At the ML-r2SCAN meta-GGA level, TaCo4Be3 [R3] shows a ratio of bulk to shear moduli (K/G) of 1.80.
At the ML-r2SCAN meta-GGA level, Ca12Cu4In2O33Sr6 [P-1] shows a ratio of bulk to shear moduli (K/G) of 2.13.
According to ML-r2SCAN meta-GGA, NiP2RuScV [Pmm2] has a ratio of bulk to shear moduli (K/G) of 1.84.
At the ML-r2SCAN+rVV10 level, Bi4HgIn6 [P-1] shows a ratio of bulk to shear moduli (K/G) of 4.54.